Estimated by a model fitted to DFT

Within surrogate HSE06, Te occupying one O site as a nearest neighbour of an extra O atom between lattice sites in polar orthorhombic HfO2 is found to have an energy lowering upon pairing, Te_O(+4) + O_i(0) → Te_O–O_i(+4) of 2.66 eV.
Within surrogate HSE06, Ga replacing a Zr atom next to W substituting for Zr in monoclinic ZrO2 (P21/c) is found to have a binding energy evaluated at the conduction band's bottom of 0.01 eV.
A nearest-neighbor pair of nitrogen in place of one gallium atom and substitutional lithium on the gallium sublattice in wurtzite GaN (P63mc) was studied in surrogate HSE06, where its energy lowering upon pairing, Li_Ga(-1) + N_Ga(+2) → Li_Ga–N_Ga(+1) equals 2.07 eV.
The nearest-neighbour pair of an interstitial Co atom and the Mg_Al substitutional defect in alpha-Al2O3 (R-3c) was studied in surrogate HSE06, where its reaction energy gain for Mg_Al(-1) + Co_i(+2) → Mg_Al–Co_i(+1) equals 1.13 eV.
A chlorine atom occupying an oxygen site paired with a cobalt interstitial in beta-Ga2O3 (C2/m) was studied in estimated HSE06, where its binding energy (positive if they attract) (Cl_O(+1) + Co_i(+2) → Cl_O–Co_i(+3)) equals -0.96 eV.